Estimates, from a fitted model

# ML-estimated Debye temperature [K]; ML-estimated thermal conductivity κ [W/(cm K)]; ML-estimated heat of formation [eV/atom]
In1 O12 Sr6 Te2 (C2/m, no. 12) 364, 0.0116, -2.52
K3Mn2SbO6 411, 0.0226, -1.95
Ru3Sb2 295, 0.087, -0.14
Au1 Ba1 N1 183, 0.0217, -0.55
Mn1 Mo1 P2 529, 0.198, -0.62
Ag3SbSe4 154, 0.00435, -0.15
Nb0.9754Mo0.0246 270, 0.416, -0.03
Bi1 Si1 169, 0.108, 0.04
Co1 Ni1 Sb4 283, 0.234, -0.19
In11 La3 Pt1 207, 0.277, -0.54
BNi0.1Co0.9Ir2O8 438, 0.066, -1.25
K1 O9 P3 Zn1 387, 0.0170, -2.42
Ag2 Ba1 S2 Se2 Sn1 172, 0.00478, -0.86
SmCu2Zn10 353, 0.312, -0.23
P63/mmc Lu10Ni1.84Al2.16 213, 0.0280, -0.34
As2 Mo1 Ni1 (P6_3/mmc, no. 194) 373, 0.120, -0.35
Nb18.36Ge3.9Ru5.7Pd2.04 348, 0.080, -0.35
Mo4Ga19.87S1.13 285, 0.0233, -0.20
B3 Lu1 601, 0.391, -0.63
Ba1 Fe2 O1 Te2 198, 0.0152, -1.18
YbAgS4 235, 0.0142, -0.92
Co1 Gd1 233, 0.128, -0.17
Cu7 P1 Te6 199, 0.0116, -0.12
La3 Mg13 Nd4 251, 0.118, -0.17